Machine-learning estimates, not calculations

We ran estimated HSE on the Cu(i)–Te(O) center in beta-gallia (No. 12) (remark: shallow levels aren't counted) and found that its (+4/+2) charge transition level above the VBM is 0.99 eV.